Machine-learning estimates, not calculations

When a Sb_C substitution beside As at a C site in β-SiC is calculated with ML-estimated HSE06, the defect-pair binding energy for As_C(+1) + Sb_C(+1) → As_C–Sb_C(+2) is -0.69 eV.
We ran ML-predicted HSE06 on Cd on Hf's site next to Zr on Hf's site in monoclinic HfO2 (remark: shallow levels aren't counted) and found that its thermodynamic 0/-1 level above the valence band is 1.1 eV.
We ran ML-predicted HSE06 on La on Ga's site next to interstitial C in β-Ga2O3 (remark: shallow levels aren't counted) and found that its depth of the +1/0 level below the CBM is 0.99 eV.
We ran ML-predicted r2SCAN on Zr(i) in charge state +1 in zinc-blende AlAs and found that its kinetic barrier to long-range diffusion is 2.06 eV.
When a nearest-neighbor pair of Ga replacing a B atom and C in place of one B atom in cubic BN is calculated with ML-predicted HSE06 (remark: shallow levels aren't counted), the transition level for 0/-1 relative to the VBM is 4.92 eV.
When vacancy-assisted Te on C sites (with V_C) [-2] in diamond is calculated with ML-estimated r2SCAN, the energy barrier for diffusion (excluding formation) is 9.95 eV.
When Ba replacing a Zr atom next to Sr in place of one Zr atom in monoclinic ZrO2 is calculated with surrogate HSE06, the charge-neutral pair binding energy is 1.54 eV.
When a complex of the Li_Al substitutional defect and a single O vacancy at nearest-neighbour separation in α-Al2O3 is calculated with surrogate HSE06 (remark: shallow levels aren't counted), the energy of the 0/-1 transition above the valence band top is 4.63 eV.
We ran estimated HSE06 on Cl on Si's site next to interstitial vanadium (V, which isn't a vacancy) in diamond cubic Si (Fd-3m) and found that its complex binding energy for (Cl$_\text{Si}$-vanadium$_\text{i}$)[1+] formed from Cl$_\text{Si}$[0] + vanadium$_\text{i}$[1+] (positive = bound) is 1.71 eV.
When vanadium in an interstitial position complexed with Be in an interstitial position in wurtzite gallium mononitride (P6₃mc, no. 186) is calculated with ML-predicted hybrid DFT (HSE06), the E_bind for (Beᵢ-vanadiumᵢ)••• formed from Beᵢ•• + vanadiumᵢ• (positive = bound) is -0.47 eV.
We ran ML-estimated r2SCAN on Re in interstitial configuration carrying total charge +3 in SrTiO3 (tetragonal) and found that its migration barrier is 2.22 eV.
When As on Ge's site next to interstitial Li in germanium is calculated with ML-HSE06 (remark: shallow levels aren't counted), the +2/0 charge-state transition energy above the VBM is 0.56 eV.
We ran estimated HSE06 on one F atom in place of a host As atom and substitutional Sn on the Ga site side by side in zinc-blende GaAs (remark: shallow levels aren't counted) and found that its thermodynamic charge transition level (+3/+1) from the valence band is 0.05 eV.
When the Cu_Zn-P_O complex in wurtzite ZnO (P63mc) is calculated with ML-HSE06, the pair binding energy at total charge +4 is 1.22 eV.
We ran surrogate r2SCAN on Li substituting Al and migrating via a Al vacancy, q = -5 in AlN (wurtzite) and found that its rate-limiting migration barrier is 2.12 eV.
When the F_O-S_O complex in α-quartz SiO2 is calculated with ML-estimated HSE06, the binding energy (positive if they attract) (F_O(+1) + S_O(0) → F_O–S_O(+1)) is 0.59 eV.